LiCu₄Hg₁₀Ga₅Br₂₀ (P2), Dy_Hg / an ML model of the study of a defect (r2SCAN, against HSE06's band edges) (remark: further charges may be stable) / defect formation energy (DFE) with E_F at the center of the band gap, under defect-favoring growth conditions 2.44 eV
Cu2S (P43212), In on Cu's site, in the growth that favours it most / ML-r2SCAN with HSE06 band edges (remark: further charges may be stable) / defect formation energy E^f for a mid-gap Fermi level 1.96 eV